Neural-network predictions for materials that may not exist (not first-principles results):

Task: estimate the ML-r²SCAN result for Ir5Ge in Cmmm.
Answer: root-mean-square Fermi velocity 3.64 ×10⁵ m/s

Q: What does ML-r²SCAN give for Sc2AgGa in Fm-3m?
A: The root-mean-square Fermi velocity is 3.84 ×10⁵ m/s.

Q: What does ML-r²SCAN give for Ni2IrGa in P4/mmm?
A: The root-mean-square Fermi velocity is 4.37 ×10⁵ m/s.

Q: What does ML-r²SCAN give for Ca2Au4AgCu3 in P-4m2?
A: The root-mean-square Fermi velocity is 7.60 ×10⁵ m/s.

Q: What does ML-r2SCAN+rVV10 give for Li4AlBi4 in P42/nmc?
A: The root-mean-square Fermi velocity is 6.47 ×10⁵ m/s.

Task: estimate the ML-r²SCAN result for ordered Sr0.5Ca0.5Ag in Pmma.
Answer: root-mean-square Fermi velocity 6.06 ×10⁵ m/s

Task: estimate the ML-r²SCAN result for IrZrMn2 in Fm-3m.
Answer: root-mean-square Fermi velocity 3.70 ×10⁵ m/s

Task: estimate the ML-r²SCAN result for Ag2HoF6 in P21/c.
Answer: root-mean-square Fermi velocity 0.86 ×10⁵ m/s

Task: estimate the ML-r²SCAN result for LaMn2Si in Cmcm.
Answer: root-mean-square Fermi velocity 2.02 ×10⁵ m/s

Task: estimate the ML-r²SCAN result for Sr3Ga2PtRh7Au3 in R3m.
Answer: root-mean-square Fermi velocity 2.85 ×10⁵ m/s

Q: What does ML-r²SCAN give for SrAl4V2Ga6W8 in Immm?
A: The root-mean-square Fermi velocity is 3.44 ×10⁵ m/s.

Task: estimate the ML-r²SCAN result for PtNi2Te2 in Ibam.
Answer: root-mean-square Fermi velocity 3.93 ×10⁵ m/s

Q: What does ML-r²SCAN give for CuAuSn3 in P-1?
A: The root-mean-square Fermi velocity is 9.9 ×10⁵ m/s.

Q: What does ML-r²SCAN give for NiCoVS4 in Imma?
A: The root-mean-square Fermi velocity is 2.28 ×10⁵ m/s.

Task: estimate the ML-r²SCAN result for Mn2Ag2Au3 in P-1.
Answer: root-mean-square Fermi velocity 7.30 ×10⁵ m/s

Q: What does ML-r²SCAN give for Mn4VFe5Se4S7 in C2/m?
A: The root-mean-square Fermi velocity is 1.49 ×10⁵ m/s.

Task: estimate the ML-r2SCAN+rVV10 result for LaMg3Ag2 in P6/mmm.
Answer: root-mean-square Fermi velocity 4.97 ×10⁵ m/s

Task: estimate the ML-r²SCAN result for La8Ta2Al6As2Ru in Imma.
Answer: root-mean-square Fermi velocity 2.03 ×10⁵ m/s

Q: What does ML-r2SCAN+rVV10 give for SiRhLa4 in P2/m?
A: The root-mean-square Fermi velocity is 2.77 ×10⁵ m/s.

Q: What does ML-r²SCAN give for Rh5Ge2Zn in Pbam?
A: The root-mean-square Fermi velocity is 2.56 ×10⁵ m/s.

Q: What does ML-r²SCAN give for Zr2Be3Nb3Fe3Au4 in I4?
A: The root-mean-square Fermi velocity is 2.41 ×10⁵ m/s.

Q: What does ML-r²SCAN give for Ti6RuCu in I4/mmm?
A: The root-mean-square Fermi velocity is 2.21 ×10⁵ m/s.

Q: What does ML-r²SCAN give for Ce4PaS10 in F-43m?
A: The root-mean-square Fermi velocity is 0.560 ×10⁵ m/s.

Task: estimate the ML-r2SCAN+U result for Cu3ZnNb7 in R3m.
Answer: root-mean-square Fermi velocity 2.73 ×10⁵ m/s

Q: What does ML-r²SCAN give for Sc2Rh9Zn in P4/mmm?
A: The root-mean-square Fermi velocity is 3.59 ×10⁵ m/s.

Q: What does ML-r²SCAN give for Ti3Mn9Pt28 in Pm?
A: The root-mean-square Fermi velocity is 2.59 ×10⁵ m/s.

Q: What does ML-r²SCAN give for CaAuGa2 in R-3m?
A: The root-mean-square Fermi velocity is 7.30 ×10⁵ m/s.

Task: estimate the ML-r²SCAN result for Y18ThS7N11 in P63mc.
Answer: root-mean-square Fermi velocity 3.94 ×10⁵ m/s

Task: estimate the ML-r²SCAN result for Sr3La6Zn7In2 in P42/mmc.
Answer: root-mean-square Fermi velocity 2.61 ×10⁵ m/s

Task: estimate the ML-r²SCAN result for MgCoPtGa in Immm.
Answer: root-mean-square Fermi velocity 6.77 ×10⁵ m/s

Q: What does ML-r²SCAN give for V3Ni2Ir in Cmmm?
A: The root-mean-square Fermi velocity is 3.42 ×10⁵ m/s.

Task: estimate the ML-r²SCAN result for Sc4HfRu5 in P4/mmm.
Answer: root-mean-square Fermi velocity 6.62 ×10⁵ m/s